Machine-learning estimates, not calculations

At the estimated HSE06 level, the nitrogen–nitrogen complex (N$_{O}$–N$_{i}$) in monoclinic hafnium dioxide (space group P2$_{1}$/c, no. 14) shows a binding energy (positive if they attract) (N_O(+2) + N_i(+2) → N_O–N_i(+4)) of 0.96 eV.